Formula & Symmetry & Case & Method & Remark & Result \\
\hline
BaSrP2Pb5 & R-3m & - & ML-optB86b-vdW & - & ΔE$_{f}$ -0.46 eV atom⁻¹ \\
Y$_{2}$O$_{2}$(O$_{2}$) & P-3m1 & - & ML-r²SCAN & - & shear modulus of elasticity 35.0 GPa \\
BeSc$_{2}$Se$_{4}$ & R-3m & v$_{\mathrm{Se}}$ & ML-HSE06 & further charges may be stable & (1+/0) CTL above the VBM 1.65 eV \\
Ba0.5Ca0.5TiO3/NaSbO3 on PrScO3(001) & - & - & an ML model of a dielectric-dependent hybrid + spin-orbit coupling & this method failed a lab check & ΔE$_{v}$ (Ba$_{0.5}$Ca$_{0.5}$TiO$_{3}$ relative to NaSbO$_{3}$) 0.75 eV \\
amorphous SiO2/HfO2 with an oxide layer of 75% Po and 25% Al & - & - & ML-r²SCAN & a learned potential made the glass; this method failed a lab check; the HfO2 is largely crystalline & gate threshold voltage shift -0.754 V \\
Cr$_{2}$Mo$_{3}$O$_{15}$ & R-3m & - & ML-r²SCAN & - & average electron effective mass 4.5 m0 \\
amorphous Se$_{83}$Sb$_{12}$Ga$_{5}$ & - & - & an ML model of a learned potential & - & specific mass 4.55 g/cc \\
Sn$_{2}$TaO$_{6}$ & C2 & - & ML-r2SCAN+rVV10 & without LO-TO splitting & highest Γ-point phonon frequency 821 cm⁻¹ \\
Zr$_{6}$Be$_{9}$V$_{6}$Si$_{5}$ & P3 & - & ML-r2SCAN, quasi-harmonic to first order & - & α$_{V}$/3 at 300 K (r2SCAN) 7.5 ppm/°C \\
RhTl3 & P42/mnm & - & ML-r²SCAN & - & ΔE$_{f}$ -0.08 eV atom⁻¹ \\
two-layer NbRuTe$_{4}$ & - & - & ML-r2SCAN+rVV10 & this method failed a lab check & work of separation W$_{sep}$ 0.372 J m-2 \\
ordered Hg$_{0.75}$Mg$_{0.25}$Te & P6$_{3}$/mmc & - & ML-r2SCAN+rVV10 & without LO-TO splitting & highest Γ-point phonon frequency 249 cm⁻¹ \\
a-Al$_{2}$O$_{3}$ with a Ca$_{3}$Y metal gate & - & - & ML-r²SCAN & a learned potential made the glass & unrelaxed work of separation 3.16 J m-2 \\
YPO4 & I41/amd & P vacancy, in the growth that favours it most & ML-r2SCAN with HSE06 band edges & further charges may be stable & formation energy for E$_{F}$ in the middle of the band gap 4.64 eV \\
two-layer Sr$_{2}$NiO$_{2}$Br$_{2}$ & - & - & ML-r2SCAN+rVV10 & this method failed a lab check & work of separation W$_{sep}$ 0.310 J m-2 \\
RbBeAl$_{7}$Te$_{17}$S & C222$_{1}$ & - & ML-r2SCAN+rVV10 & - & shear modulus of elasticity 11.3 GPa \\
As & Fm-3m & - & ML-PBEsol + spin-orbit coupling & - & ρ(300 K) 7.6 μΩ·cm \\
amorphous Se$_{56}$Sb$_{31}$Ge$_{13}$ & - & - & ML-r²SCAN & a learned potential made the glass & DC dielectric constant 21.4 \\
ZrGa2 on AlGaSb2(001) & - & - & ML-r²SCAN & - & interface energy E$_{int}$ 0.89 J m-2 \\
Pnma Co$_{2}$Si(100) contact to F-43m BAs(110) & - & - & ML-r2SCAN+rVV10 with HSE06 band edges & this method failed a lab check & Schottky barrier height for electrons 1.40 eV \\
Si$_{3}$Te$_{2}$S$_{4}$ & Pmm2 & - & ML-HSE06 & - & predicted band gap 1.33 eV \\
triclinic Na₂Ni₂Se₄U & P1̄, #2 & (112̄)-oriented surface & ML-r²SCAN & - & adsorption energy E$_{ads}$ of O at the r2SCAN level -0.16 eV \\
ScB12 on 6H-SiC(000-1) & - & - & ML-r2SCAN with HSE06 band edges & this method failed a lab check & Schottky barrier height for electrons 1.68 eV \\
K$_{2}$Cd$_{2}$(SeO$_{4}$)$_{3}$ & P2$_{1}$3 & - & ML-HSE06 & without LO-TO splitting & highest Γ-point phonon frequency 947 cm⁻¹ \\